The following values are all machine-learning estimates of the named functional's results, rather than calculations or measurements. Some random noise has been added.

Turning to the Pt(111)/IrO2(110) (rutile structure) boundary decorated with Cl at 0.58 monolayer coverage (remark: not checked against measurements), the ML-predicted r2SCAN film-substrate work of separation (including relaxation, with the impurity remaining on the surface where it is more stable) amounts to 0.7 J/m².
For Pt3Ga on Si(001) with a single S atom replacing Si at the interface (remark: an idealized interface), the segregation energy (energy change on moving the dopant from inside the semiconductor to its most stable interface site) at the ML-predicted r2SCAN level of theory is -2.0 eV.
In the ML-predicted HSE06 description of substitutional Pt on the Cu site directly beside Si on the O sublattice in cuprite Cu2O (remark: all defects neutral), the pairwise binding energy is about 1.3 eV.
If ML-predicted HSE06 is used for the 1NN complex of the O interstitial with a single W interstitial in germanium, the resulting binding energy (drop in energy from two distant neutral defects to one neutral pair) is 0.5 eV.
Entry for the vacancy-dopant cluster SeIn2V in germanium: ML-predicted HSE06 total binding energy (energy released on assembling the neutral cluster from isolated neutral defects) = 4.3 eV.
The relaxed work of adhesion that ML-predicted r2SCAN+rVV10 assigns to the Ga(010)/FeSi-type CoSi(001) interface after the addition of F at 4.2 atoms per nm² (remark: this method has passed no lab check, and failed one on pairs that react) is 1.8 J/m².
Method: ML-predicted HSE06; property: pair binding strength (energy by which the neutral pair lies below its separate neutral constituents); structure: the 1NN complex of one Cu atom in an interstitial position with a single H interstitial in SiC (P63mc); value: about 1.5 eV.
